ML estimates

We ran ML-r²SCAN+U on Na<sub>2</sub>Mn<sub>7</sub>Si<sub>6</sub>Sb<sub>3</sub>O<sub>36</sub> (C2/c) (remark: without LO-TO splitting) and found that its highest zone-center phonon is 1021 cm-1. When glassy Si-Ta-Zr-Y-O (cation ratio Si:Ta:Zr:Y = 43:36:11:10) is calculated with ML-r²SCAN+rVV10 (remark: a learned potential made the glass), the formation energy is -3.12 eV/atom. We ran ML-r²SCAN+rVV10 on Cl and O on each other's sites in Pb4(CO3)Cl6·H2O (P21/m) (charge: 0) and found that its energy to exchange two nearby atoms is 2.47 eV. When the (010) surface of MnPdS<sub>2</sub> (manganese palladium sulfide) (Pmna) is calculated with ML-DFT (r2SCAN), the work function is 5.57 eV. We ran ML-r²SCAN+rVV10 on intermetallic SrLaPt (Pnma) and found that its bulk modulus is 41.9 GPa. When a film of Mo(110) on Ta-ended aluminium diboride-structured TaB<sub>2</sub>(0001) is calculated with ML-r²SCAN+rVV10 (remark: this method failed a lab check), the work of separation is 5.82 J/m². We ran ML-r²SCAN+rVV10 on BiClF<sub>2</sub> (Cmcm) and found that its hole mass is 1.70 m_e. We ran ML-hybrid DFT (HSE06) on the Zr<sub>Mg</sub> defect in MgZrN<sub>2</sub> (magnesium zirconium nitride) (R-3m) (remark: further charges may be stable) and found that its transition level above valence band (+1/0) is 2.03 eV. We ran ML-DFT (r2SCAN) on largely disordered AlBe on amorphous HfO2 (remark: a learned potential made the glass; this method failed a lab check) and found that its effective work function is 3.54 eV. When intermetallic CaCu<sub>8</sub>Zn<sub>4</sub> (I4/mmm) is calculated with ML-DFT (r2SCAN), the plasma frequency is 6.26 eV. We ran ML-r²SCAN+rVV10 on GaBi (P4/nmm) and found that its formation energy is 0.09 eV/atom. We ran ML-DFT (r2SCAN) on intermetallic KMgBi (P6<sub>3</sub>/mmc) and found that its mean lattice thermal conductivity with one isotope of each element at 300 K by the Boltzmann equation in r2SCAN is 2.28 W/(m K). When the H<sub>i</sub> defect in Pb<sub>3</sub>TiO<sub>5</sub> (lead titanium oxide) (P2<sub>1</sub>) is calculated with an ML model of the study of a defect (r²SCAN, against HSE06's band edges) (remark: further charges may be stable), the defect's formation energy in mid-gap, under the growth that favours it is 0.56 eV. When the N-terminated diamond(111)–Er<sub>3</sub>Si<sub>5</sub> interface is calculated with ML-DFT (r2SCAN), the interface energy is 3.31 J/m². We ran an ML model of the study of adsorption in HSE06 (starting from r²SCAN's structures) on the (001) surface of ZnGaFeO<sub>4</sub> (zinc gallium iron oxide) (Imma) and found that its adsorption energy of F by HSE06 is 0.80 eV. We ran ML-DFT (r2SCAN) on the (110) surface of ThSe (thorium selenide) (Pm-3m) and found that its surface energy is 0.96 J/m2. We ran ML-DFT (r2SCAN) on Mg2CoPd9 (P4/mmm) and found that its plasma frequency is 4.55 eV. We ran ML-DFT (r2SCAN) on LiPt3Si (Cm) and found that its formation energy is -0.69 eV/atom. We ran ML-DFT (r2SCAN) on potassium in gold at 500 K and found that its free energy of segregation to grain boundaries is -1.00 eV. When Na<sub>4</sub>KPBiAs<sub>2</sub> (P2<sub>1</sub>/m) is calculated with ML-G0W0 with spin-orbit coupling, the estimated band gap is 0.86 eV. When TiAuNi (P63/mmc) is calculated with ML-DFT (r2SCAN), the formation energy is -0.38 eV/atom. When a crystalline W<sub>3</sub>ZrN<sub>4</sub>/amorphous Al<sub>2</sub>O<sub>3</sub> stack, with 4.5 interfacial O atoms per nm² is calculated with ML-DFT (r2SCAN) (remark: a learned potential made the glass), the unrelaxed work of separation is 3.76 J/m². We ran ML-HSE06 + SOC on the junction between GaAsSb (Sb content 81.25%) and InAlAs (In content 43.75%), coherently strained to (001)-oriented InP (remark: this method failed a lab check) and found that its electron barrier from the first layer into the second is -0.12 eV. When Sc<sub>5</sub>Sb<sub>2</sub>Te<sub>2</sub> (Cmce) is calculated with ML-r²SCAN+rVV10, the bulk modulus is 73 GPa.